Surrogate-model predictions

{"formula": "3C-SiC", "case": "Ag_C-Te_Si pair", "xc": "ML-estimated HSE06", "remark": "shallow levels aren't counted", "0/-1 level, VBM-referenced [eV]": 1.54}
{"formula": "alpha-Al2O3", "sg": "R-3c", "case": "zirconium atom occupying an aluminum site paired with a cobalt atom at an interstitial site", "xc": "estimated HSE06", "remark": "shallow levels aren't counted", "transition level above valence band (+4/+3) [eV]": 0.54}
{"formula": "monoclinic HfO2", "case": "N_i interstitial beside an extra, interstitial Hf atom", "xc": "surrogate HSE06", "energy released by the reaction Hf_i(+3) + N_i(-3) → Hf_i–N_i(0) [eV]": 3.18}
{"formula": "monoclinic ZrO2", "case": "+3 state of the Ti interstitial", "xc": "estimated r2SCAN", "rate-limiting migration barrier [eV]": 2.41}